Machine-learning estimates, not calculations

## P6_3/mmc Os (10-10) covered by Fm-3m Pd (100)
ML-estimated r²SCAN+rVV10 results
work of separation: 5.01 J/m²

## Pm-3m ErMg (100) covered by Pm-3m YAg (111)
ML-estimated r²SCAN+rVV10 results
work of separation: 2.23 J/m²

## F-43m GaN (110) covered by Pm-3m CuAu3 (110)
ML-estimated r²SCAN+rVV10 results
remark: this method failed a lab check: work of separation
work of separation: 1.93 J/m²

## Fd-3m YNi2(111) on P63/mmc Nd(0001)
ML-estimated r²SCAN+rVV10 results
work of separation: 2.38 J/m²

## Fm-3m PbTe (100) covered by P-3m1 Co2AlSi2 (0001)
ML-estimated r²SCAN+rVV10 results
remark: this method failed a lab check: work of separation
work of separation: 0.84 J/m²

## I-42m Cu2ZnSiTe4 (001) covered by Pm-3m BaSnO3 (100)
ML-estimated r²SCAN+rVV10 results
work of separation: 0.98 J/m²

## C2/m Ni3Sn4(100) on Fd-3m LaNi2(100)
ML-estimated r²SCAN+rVV10 results
work of separation: 2.73 J/m²

## I-43d Sc4C3 (110) covered by Pm-3m SmRh (100)
ML-estimated r²SCAN+rVV10 results
remark: this method failed a lab check: work of separation
work of separation: 3.3 J/m²

## Pm-3m NdB6(111) on P63/mmc WSe2(0001)
ML-estimated r²SCAN+rVV10 results
remark: this method failed a lab check: work of separation
work of separation: 0.46 J/m²

## I4/mmm MoSi2(001) on Pm-3m AuZn(111)
ML-estimated r²SCAN+rVV10 results
work of separation: 2.36 J/m²

## F-43m Li2AgSb (100) covered by Fm-3m NaI (100)
ML-estimated r²SCAN+rVV10 results
work of separation: 0.6 J/m²

## I4/mmm Y2BiO2(001) on Cmcm NiB(110)
ML-estimated r²SCAN+rVV10 results
work of separation: 3.1 J/m²